- body-centered cubic Mo, dilute Pt solute: ML-r²SCAN enthalpy of dissolution of the solute from its elemental form 0.33 eV
- Sn (No. 141), dilute Cu solute: ML-r²SCAN enthalpy of dissolution of the solute from its elemental form 0.75 eV
- bcc Au, dilute Ru solute: ML-r²SCAN enthalpy of dissolution of the solute from its elemental form 1.41 eV
- Re (No. 194), dilute In solute: ML-r²SCAN enthalpy of dissolution of the solute from its elemental form 1.60 eV
- Zr (No. 191), dilute As solute: ML-r²SCAN enthalpy of dissolution of the solute from its elemental form -1.54 eV
- fcc Ag, dilute Ge solute: ML-r²SCAN enthalpy of dissolution of the solute from its elemental form 0.46 eV
- Ge (No. 141), dilute Nb solute: ML-r²SCAN enthalpy of dissolution of the solute from its elemental form 1.06 eV
- Ta (Im-3m), dilute Cu solute: ML-r²SCAN enthalpy of dissolution of the solute from its elemental form 0.69 eV
- Mg (No. 139), dilute P solute: ML-r²SCAN enthalpy of dissolution of the solute from its elemental form -0.74 eV
- bcc Co, dilute Sn solute: ML-r²SCAN enthalpy of dissolution of the solute from its elemental form 0.68 eV
- Te (No. 12), dilute Ru solute: ML-r2SCAN+rVV10 enthalpy of dissolution of the solute from its elemental form 0.20 eV
- Ga (No. 217), dilute Al solute: ML-r²SCAN enthalpy of dissolution of the solute from its elemental form 0.23 eV